Surrogate-model predictions

| crystal | theory | remark | work of separation [J/m²] |
|---|---|---|---|
| P3121 Se(10-10) on R-3m LiCoO2(0001) | surrogate r2SCAN+rVV10 | - | 0.62 |
| Fm-3m SrO(100)/P-43m Cu3VS4(110) | surrogate r2SCAN+rVV10 | - | 0.92 |
| R-3m B6P(10-11)/I41/a CaZnF4(101) | surrogate r2SCAN+rVV10 | - | 1.87 |
| I-43d Y2C3(100)/Fm-3m MgS(100) | surrogate r2SCAN+rVV10 | this method failed a lab check: work of separation | 0.99 |
| Cmcm ZrTe5(010) on Pnma YCuS2(001) | surrogate r2SCAN+rVV10 | this method failed a lab check: work of separation | 0.47 |
| Cmcm Zr3AlN(010)/I-42m Cu2HgGeS4(110) | surrogate r2SCAN+rVV10 | this method failed a lab check: work of separation | 3.49 |
| Pm-3n Nb3Ge(111)/P63/mmc YCuO2(11-20) | surrogate r2SCAN+rVV10 | this method failed a lab check: work of separation | 2.2 |
| Fd-3m MgAl2O4(110) on P31c Ge3N4(10-10) | surrogate r2SCAN+rVV10 | - | 2.23 |